cubic CdTe(110) with a tetragonal AgAuF₄(110) overlayer; ML-r2SCAN+rVV10 with HSE06 band edges; VBM of AgAuF₄ relative to CdTe: -1.57 eV
orthorhombic SrSnO₃(010) with a tetragonal BaSe₃(100) overlayer; ML-r2SCAN+rVV10 with HSE06 band edges; VBM of BaSe₃ relative to SrSnO₃: 2.14 eV
rhombohedral RbLuO₂(101̄4) with a monoclinic Cu₂SiS₃(010) overlayer; ML-r2SCAN+rVV10 with HSE06 band edges; VBM of Cu₂SiS₃ relative to RbLuO₂: 1.06 eV
orthorhombic YBO₃(100) with a monoclinic LaNbO₄(221̄) overlayer; ML-r2SCAN+rVV10 with HSE06 band edges; VBM of LaNbO₄ relative to YBO₃: 0.15 eV
SnSe(010) (Cmcm) with a tetragonal MgF₂(100) overlayer; ML-r2SCAN+rVV10 with HSE06 band edges; VBM of MgF₂ relative to SnSe: -7.00 eV
P21/c Ba2TiO4(10-1) on Fm-3m K2SiF6(110); ML-r2SCAN+rVV10 with HSE06 band edges; VBM of Ba₂TiO₄ relative to K₂SiF₆: 3.86 eV
tetragonal AlGaAs₂(100) [zincblende (110)] with a rhombohedral Ge₄As₂Te₇(0001) overlayer; ML-r2SCAN+rVV10 with HSE06 band edges; VBM of Ge₄As₂Te₇ relative to AlGaAs₂: 0.53 eV
cubic BaSnO₃(100) with a hexagonal Na₃As(0001) overlayer; ML-r2SCAN+rVV10 with HSE06 band edges; VBM of Na₃As relative to BaSnO₃: 2.49 eV
N(100) (Fd3̄m) with a perovskite CaSnO₃(001) overlayer, lattice match 3; ML-r2SCAN+rVV10 with HSE06 band edges; VBM of CaSnO₃ relative to N: -0.41 eV
fluorite CaF₂(111) with a trigonal SrSb₂O₆(101̄2) overlayer; ML-r2SCAN+rVV10 with HSE06 band edges; VBM of SrSb₂O₆ relative to CaF₂: 1.57 eV
tetragonal Na₂HgO₂(001) with a cubic Si(110) overlayer, lattice match 2; ML-r2SCAN+rVV10 with HSE06 band edges; VBM of Si relative to Na₂HgO₂: 0.35 eV
tetragonal CuGaS₂(101) with a rock-salt HoN(100) overlayer; ML-r2SCAN+rVV10 with HSE06 band edges (remark: 4f levels left out); VBM of HoN relative to CuGaS₂: 0.79 eV
Pnma SrCaGe(001) on P3121 Se(10-10); ML-r2SCAN+rVV10 with HSE06 band edges; VBM of SrCaGe relative to Se: 0.43 eV
pyrochlore La₂Zr₂O₇(110) with a monoclinic VS₄(111̄) overlayer; ML-r2SCAN+rVV10 with HSE06 band edges; VBM of VS₄ relative to La₂Zr₂O₇: 1.55 eV
half-Heusler LiZnP(110) with a SiO₂(101) (P4₁2₁2) overlayer; ML-r2SCAN+rVV10 with HSE06 band edges; VBM of SiO₂ relative to LiZnP: -4.11 eV
Fd-3m Lu2Ti2O7(110) on P-4m2 InGaP2(100) [zincblende (110)]; ML-r2SCAN+rVV10 with HSE06 band edges; VBM of Lu₂Ti₂O₇ relative to InGaP₂: -2.81 eV